Machine-learning estimates, not calculations

Q: What does surrogate r2SCAN+rVV10 give for PbTiO3 (100) [P4mm] deposited on Cu3NbSe4 (100) [P-43m]?
A: The work of separation is 0.97 J m-2.

Task: estimate the surrogate r2SCAN+rVV10 result for NbN (10-11) [P-6m2] deposited on Ca (100) [Fm-3m].
Answer: work of separation 2.33 J m-2

Q: What does surrogate r2SCAN+rVV10 give for Sc2Si2O7 (010) [C2/m] deposited on Y3TaO7 (110) [C222_1]?
A: The work of separation is 1.63 J m-2.

Q: What does surrogate r2SCAN+rVV10 give for CuAl2 (110) [I4/mcm] deposited on Os (0001) [P6_3/mmc]?
A: The work of separation is 4.62 J m-2.

Task: estimate the surrogate r2SCAN+rVV10 result for Fm-3m Cu(100) on Pa-3 PdSb2(100).
Answer: work of separation 1.9 J m-2

Q: What does surrogate r2SCAN+rVV10 give for K2PtCl4 (001) [P4/mmm] deposited on BaSiF6 (10-10) [R-3m]?
A: The work of separation is 0.46 J m-2.

Q: What does surrogate r2SCAN+rVV10 give for R-3m PdCoO2(0001) on Pm-3m HfIr3(100)?
A: The work of separation is 5.67 J m-2.

Q: What does surrogate r2SCAN+rVV10 give for F-43m TiNiSn(110) on I-42d AgInSe2(110)?
A: The work of separation is 1.96 J m-2.

Q: What does surrogate r2SCAN+rVV10 give for PdTe2 (0001) [P-3m1] deposited on BaTe (100) [Fm-3m] (remark: this method failed a lab check: work of separation)?
A: The work of separation is 0.49 J m-2.

Task: estimate the surrogate r2SCAN+rVV10 result for NbAs (101) [I4_1md] deposited on Zr (10-10) [P6_3/mmc].
Answer: work of separation 3.66 J m-2

Q: What does surrogate r2SCAN+rVV10 give for Nb3B4 (001) [Immm] deposited on Nb3Te (110) [Pm-3n]?
A: The work of separation is 4.95 J m-2.

Task: estimate the surrogate r2SCAN+rVV10 result for Cmcm TaB(001) on Pm-3m BaSnO3(100) (remark: this method failed a lab check: work of separation).
Answer: work of separation 3.16 J m-2

Task: estimate the surrogate r2SCAN+rVV10 result for Y5Ge3 (0001) [P6_3/mcm] deposited on CdS (111)B [F-43m] (remark: this method failed a lab check: work of separation).
Answer: work of separation 2.28 J m-2

Task: estimate the surrogate r2SCAN+rVV10 result for SrTl (110) [Pm-3m] deposited on Ge2ON2 (110) [Cmc2_1] (remark: this method failed a lab check: work of separation).
Answer: work of separation 2.41 J m-2

Q: What does surrogate r2SCAN+rVV10 give for Fm-3m Co2MnGa(100) on P4/mbm Ta3B2(100)?
A: The work of separation is 5.39 J m-2.

Q: What does surrogate r2SCAN+rVV10 give for Hf3Ge2 (100) [P4/mbm] deposited on GaAs (100) [F-43m] (remark: this method failed a lab check: work of separation)?
A: The work of separation is 2.4 J m-2.

Q: What does surrogate r2SCAN+rVV10 give for NbIr3 (111) [Pm-3m] deposited on SrAg5 (10-10) [P6/mmm]?
A: The work of separation is 2.69 J m-2.

Task: estimate the surrogate r2SCAN+rVV10 result for WSi2 (110) [I4/mmm] deposited on TiTc (111) [Pm-3m].
Answer: work of separation 5.82 J m-2

Task: estimate the surrogate r2SCAN+rVV10 result for KZnF3 (110) [Pm-3m] deposited on CaIn2P2 (10-10) [P6_3/mmc].
Answer: work of separation 0.45 J m-2

Q: What does surrogate r2SCAN+rVV10 give for ScPt (110) [Pm-3m] deposited on MoO2 (100) [P2_1/c]?
A: The work of separation is 2.73 J m-2.

Task: estimate the surrogate r2SCAN+rVV10 result for P63/mmc Mg(0001) on P63/mmc Ru(10-11).
Answer: work of separation 3.16 J m-2

Q: What does surrogate r2SCAN+rVV10 give for HfN (100) [Fm-3m] deposited on Ra (100) [Im-3m]?
A: The work of separation is 0.66 J m-2.

Q: What does surrogate r2SCAN+rVV10 give for Pd16S7 (110) [I-43m] deposited on C (110) [Fd-3m] (remark: this method failed a lab check: work of separation)?
A: The work of separation is 3.41 J m-2.

Q: What does surrogate r2SCAN+rVV10 give for Na (110)/Ta-terminated Ta2B (001) (CuAl2 structure) (remark: this method has passed no lab check, and failed one on pairs that react)?
A: The work of separation is 1.43 J m-2.